Neither calculated nor measured, every value below is a machine-learned model's estimate of what the named method would find. Some random noise has been added.

For an interstitial chromium atom at the interface of Nb3Sn on Si (001) (remark: an idealized interface), we find the ML-predicted r2SCAN segregation energy to be -2.7 eV.
In the case of the Ru2Si (Co2Si type)/SiGe (110) heterointerface hosting an extra tantalum atom between lattice sites (remark: an idealized interface), the segregation energy (best interface site versus semiconductor bulk, negative values favour pile-up) from ML-predicted r2SCAN is about -2.6 eV.
For the Co_i defect at the interface between a-Hf2La2O7 and Si (001) (remark: an idealized interface; a learned potential made the glass), the ML-predicted r2SCAN segregation energy (minimum dopant energy over interface sites minus its energy within the semiconductor) is about -0.16 eV.
Entry for an interstitial ruthenium atom at the Ge (001) face beneath a layer of Cu (remark: an idealized interface): ML-predicted r2SCAN interface segregation energy (lowest-energy interface site minus semiconductor bulk site) = -2.44 eV.
Checked the ML-predicted r2SCAN dopant segregation energy (best interface site relative to the semiconductor interior, negative if the interface is preferred) for antimony substituting for Si at the buried interface of Hf5Si3-covered Si (111) (remark: an idealized interface) and got about -0.7 eV.
Applied to magnesium on the Ge sublattice sitting between the Mo film and the Ge (110) surface (remark: an idealized interface), ML-predicted r2SCAN gives the dopant segregation energy (positive if the dopant prefers the semiconductor interior to every interface site) as -1.78 eV.
For a single chlorine interstitial at the buried interface of Rh2Si (Co2Si type)-covered Si (111) (remark: an idealized interface), we find the ML-predicted r2SCAN bulk-to-interface segregation energy to be about -2.19 eV.
